## amorphous Ni63Al29Mg8 oxide
ML-r2SCAN+rVV10 results
remark: a learned potential made the glass
Young's modulus: 120 GPa

## amorphous indium-antimony-selenium (13 at.% In, 76 at.% Sb and 11 at.% Se)
ML-r2SCAN+rVV10 results
remark: a learned potential made the glass
Young's modulus: 33.9 GPa

## a-Si25.1Al11.3O56.6N7
ML-r2SCAN+rVV10 results
remark: a learned potential made the glass
Young's modulus: 98 GPa

## a-Te17Zr16.3O66.7
ML-r2SCAN+rVV10 results
remark: a learned potential made the glass
Young's modulus: 66 GPa